Estimates from a network trained on simulations for materials that may not exist (not simulated directly).

amorphous germanium-antimony-tellurium (34 at.% Ge, 9 at.% Sb and 57 at.% Te) by ML-r²SCAN+D3 (remark: a learned potential made the glass) → estimated band gap E<sub>g</sub> excluding band-tail states 0.93 eV
amorphous gallium-silicon-tellurium-selenium (4 at.% Ga, 37 at.% Si, 43 at.% Te and 16 at.% Se) by ML-DFT-HSE06 (remark: a learned potential made the glass) → estimated band gap E<sub>g</sub> excluding band-tail states 1.97 eV
amorphous germanium-selenium (14 at.% Ge and 86 at.% Se) by ML-r²SCAN+D3 (remark: a learned potential made the glass) → estimated band gap E<sub>g</sub> excluding band-tail states 1.72 eV
amorphous Si<sub>32.2</sub>Sc<sub>3.2</sub>O<sub>55.6</sub>N<sub>9</sub> by ML-DFT-r2SCAN (remark: a learned potential made the glass) → estimated E<sub>g</sub> (with band tails) 3.67 eV
amorphous arsenic-antimony-tellurium-selenium (27 at.% As, 12 at.% Sb, 30 at.% Te and 31 at.% Se) by ML-DFT-HSE06 (remark: a learned potential made the glass) → estimated band gap E<sub>g</sub> excluding band-tail states 1.60 eV
amorphous Si<sub>30.9</sub>Al<sub>4.6</sub>La<sub>3.1</sub>O<sub>37.4</sub>N<sub>23.9</sub> by ML-DFT-HSE06 (remark: a learned potential made the glass) → estimated E<sub>g</sub> (with band tails) 4.42 eV
amorphous As62Au23La15 oxynitride with 18% N by ML-DFT-HSE06 (remark: a learned potential made the glass) → estimated E<sub>g</sub> (with band tails) 3.37 eV
amorphous Si<sub>30.2</sub>Al<sub>6.6</sub>O<sub>48.6</sub>N<sub>14.5</sub> by ML-DFT-HSE06 (remark: a learned potential made the glass) → estimated E<sub>g</sub> (with band tails) 4.98 eV
amorphous arsenic-tellurium (41 at.% As and 59 at.% Te) by ML-r²SCAN+D3 (remark: a learned potential made the glass) → estimated band gap E<sub>g</sub> excluding band-tail states 0.98 eV
amorphous Si63Sr19Mg18 oxynitride with 10% N by ML-DFT-r2SCAN (remark: a learned potential made the glass) → estimated E<sub>g</sub> (with band tails) 3.77 eV
amorphous Si<sub>23.3</sub>Al<sub>8.1</sub>La<sub>3.9</sub>O<sub>64.7</sub> by ML-DFT-HSE06 (remark: a learned potential made the glass) → estimated E<sub>g</sub> (with band tails) 5.71 eV
amorphous Al<sub>31.3</sub>Si<sub>9.9</sub>O<sub>42.9</sub>N<sub>15.9</sub> by ML-DFT-r2SCAN (remark: a learned potential made the glass) → estimated E<sub>g</sub> (with band tails) 3.32 eV
amorphous gallium-germanium-tellurium (8 at.% Ga, 37 at.% Ge and 55 at.% Te) by ML-r²SCAN+D3 (remark: a learned potential made the glass) → estimated band gap E<sub>g</sub> excluding band-tail states 0.98 eV
amorphous Al<sub>25.4</sub>Si<sub>7.9</sub>Sr<sub>6.3</sub>O<sub>60.3</sub> by ML-DFT-HSE06 (remark: a learned potential made the glass) → estimated E<sub>g</sub> (with band tails) 5.27 eV
amorphous As23Ge23Si10Te44 by ML-DFT-HSE06 (remark: a learned potential made the glass) → estimated band gap E<sub>g</sub> excluding band-tail states 1.42 eV
amorphous Si55Ta29Al16 oxide by ML-DFT-r2SCAN (remark: a learned potential made the glass) → estimated E<sub>g</sub> (with band tails) 3.80 eV
amorphous La<sub>20.7</sub>Y<sub>9.6</sub>Si<sub>8.1</sub>O<sub>61.6</sub> by ML-DFT-HSE06 (remark: a learned potential made the glass) → estimated E<sub>g</sub> (with band tails) 5.19 eV
amorphous Sr<sub>19.3</sub>Al<sub>13.1</sub>Si<sub>11.4</sub>O<sub>44.9</sub>N<sub>11.2</sub> by ML-DFT-HSE06 (remark: a learned potential made the glass) → estimated E<sub>g</sub> (with band tails) 3.78 eV
amorphous germanium-antimony-tellurium-selenium (48 at.% Ge, 5 at.% Sb, 19 at.% Te and 28 at.% Se) by ML-r²SCAN+D3 (remark: a learned potential made the glass) → estimated band gap E<sub>g</sub> excluding band-tail states 1.17 eV
amorphous Ga47La38Y15 oxynitride with 6% N by ML-DFT-r2SCAN (remark: a learned potential made the glass) → estimated E<sub>g</sub> (with band tails) 3.33 eV
amorphous germanium-silicon-sulfur-oxygen (12 at.% Ge, 39 at.% Si, 25 at.% S and 24 at.% O) by ML-DFT-HSE06 (remark: a learned potential made the glass) → estimated band gap E<sub>g</sub> excluding band-tail states 2.80 eV
amorphous gallium-germanium-sulfur (23 at.% Ga, 41 at.% Ge and 36 at.% S) by ML-DFT-HSE06 (remark: a learned potential made the glass) → estimated band gap E<sub>g</sub> excluding band-tail states 1.93 eV
amorphous La<sub>15.3</sub>Al<sub>13.7</sub>Si<sub>5</sub>Ti<sub>4.2</sub>O<sub>61.8</sub> by ML-DFT-HSE06 (remark: a learned potential made the glass) → estimated E<sub>g</sub> (with band tails) 5.02 eV
amorphous Si84Al16 oxynitride with 29% N by ML-DFT-r2SCAN (remark: a learned potential made the glass) → estimated E<sub>g</sub> (with band tails) 3.91 eV
amorphous Si<sub>33.3</sub>Sr<sub>2.1</sub>O<sub>56.2</sub>N<sub>8.4</sub> by ML-DFT-HSE06 (remark: a learned potential made the glass) → estimated E<sub>g</sub> (with band tails) 4.82 eV
amorphous silicon-carbon-sulfur (16 at.% Si, 15 at.% C and 69 at.% S) by ML-DFT-HSE06 (remark: a learned potential made the glass) → estimated band gap E<sub>g</sub> excluding band-tail states 3.44 eV
amorphous Te<sub>27.9</sub>Ta<sub>5.7</sub>O<sub>59.1</sub>N<sub>7.3</sub> by ML-DFT-r2SCAN (remark: a learned potential made the glass) → estimated E<sub>g</sub> (with band tails) 2.25 eV
amorphous Si60La31Sr9 oxynitride with 30% N by ML-DFT-r2SCAN (remark: a learned potential made the glass) → estimated E<sub>g</sub> (with band tails) 3.31 eV
amorphous Sr<sub>17.2</sub>Si<sub>15.6</sub>Ti<sub>6.2</sub>O<sub>60.9</sub> by ML-DFT-r2SCAN (remark: a learned potential made the glass) → estimated E<sub>g</sub> (with band tails) 3.56 eV
amorphous Si38Mg33Ca29 oxynitride with 21% N by ML-DFT-HSE06 (remark: a learned potential made the glass) → estimated E<sub>g</sub> (with band tails) 4.03 eV
amorphous Si47Sc31Al16Ti6 oxide by ML-DFT-HSE06 (remark: a learned potential made the glass) → estimated E<sub>g</sub> (with band tails) 4.93 eV
amorphous La62Sb20Ta18 oxide by ML-DFT-r2SCAN (remark: a learned potential made the glass) → estimated E<sub>g</sub> (with band tails) 3.76 eV